Surrogate-model predictions (not simulated directly).

ZrV₂O₅ (space group Cmcm, orthorhombic) was studied in ML-r2SCAN+U shifted to the HSE06 gap, where its direct absorption coefficient at 589 nm equals 0 per μm.
Within ML-r²SCAN, BiAl₂SbO₈ (space group Cmmm, orthorhombic) (calculated at 300 K) is found to have a lattice heat conductivity of 25 W/mK.